| Crystal | Space group | Method | Remark | Predicted E_onset − Eg [eV] |
|---|---|---|---|---|
| ThSiC₂ | P2₁2₁2₁ | ML-r2SCAN shifted to the HSE06 gap | - | 0.261 |
| C₈H₂₂Cu₂F₂N₂O₈P₂ | P1̄ | ML-r2SCAN+rVV10 shifted to the HSE06 gap | - | 0.066 |
| NiGeO₄ | Pnma | ML-r2SCAN+rVV10 shifted to the HSE06 gap | - | 0.154 |
| LiSO₃F | C2/m | ML-r2SCAN+rVV10 shifted to the HSE06 gap | - | 1.088 |
| BaBeS₂ | Pnma | ML-r2SCAN+rVV10 shifted to the HSE06 gap | - | 0.642 |
| Y2Se2S | Ibam | ML-r2SCAN+rVV10 shifted to the HSE06 gap | - | 1.241 |
| Sr₄MgCu₈Ni₃O₁₆ | P3 | ML-r2SCAN shifted to the HSE06 gap | - | 0.335 |
| C6H4CaN4Bi2 | P422 | ML-r2SCAN+rVV10 shifted to the HSE06 gap | - | 0.113 |
| RbNaMg₃GeSb₄ | Ama2 | ML-r2SCAN+rVV10 shifted to the HSE06 gap | - | 0.540 |
| NiMo₂O₇ | P3̄ | ML-r2SCAN+U shifted to the HSE06 gap | - | 0.123 |
| Na₉In₂BiSe₉ | Imm2 | ML-r2SCAN+rVV10 shifted to the HSE06 gap | - | 0.213 |
| Ra2Zr2V2FeHO13 | C2/c | ML-r2SCAN+U shifted to the HSE06 gap | - | 0.107 |
| In2Mg(SO4)F3 | Fdd2 | ML-r2SCAN+U shifted to the HSE06 gap | - | 0.184 |
| Cd2SnGeP4 | I-4 | ML-r2SCAN shifted to the HSE06 gap | - | 0.086 |
| K₃HoAs₄S₉ | P2₁ | ML-r2SCAN+rVV10 shifted to the HSE06 gap | 4f levels left out | 0.156 |
| Ag3In2FeSe6 | C2 | ML-r2SCAN+rVV10 shifted to the HSE06 gap | - | 0.102 |
| RbIrTeO₆ | P312 | ML-r2SCAN shifted to the HSE06 gap | - | 0.052 |
| NaMoTeO₆ | P3̄1c | ML-r2SCAN shifted to the HSE06 gap+SOC | - | 0.103 |
| Na₂Rh₄S₇ | C2/c | ML-r2SCAN+rVV10 shifted to the HSE06 gap | - | 0.154 |
| GaTlS₂ | C2/c | ML-r2SCAN+rVV10 shifted to the HSE06 gap | - | 0.408 |
| BaFe2PaO8 | I-4m2 | ML-r2SCAN+U shifted to the HSE06 gap | - | 0.124 |
| Y₂(SeO₄)₃ | R3̄ | ML-r2SCAN+U shifted to the HSE06 gap | - | 0.471 |
| LuTeBr | Pmmn | ML-r2SCAN+rVV10 shifted to the HSE06 gap | - | 0.990 |
| Ba4Te3Cl2 | C2 | ML-r2SCAN+rVV10 shifted to the HSE06 gap | - | 0.260 |